Crystal	Space group	System	Method	Remark	Result
Rh₄Ir₂Pd intermetallic	No. 166	-	ML-r²SCAN	-	plasma frequency 7.63 eV
Ba₂NiTeO₆ (110) surface	No. 225	from the bulk band edges	ML-HSE06	-	VBM depth below vacuum 7.35 eV
bilayer SnI2	-	-	ML-r2SCAN+rVV10	this method failed a lab check	work of adhesion (Wad) 0.186 J/m2
glassy Si₂₂.₁Mg₁₄.₅Ti₁.₅O₆₁.₈	-	-	ML-r²SCAN	a learned potential made the glass	formation energy E_f -2.92 eV atom⁻¹